Formula & Symmetry & Theory & Predicted VBM–CBM gap [eV] \\
\hline
cubic AlNi₅Se₈ & #216 & ML-HSE06 hybrid DFT & 0.0 \\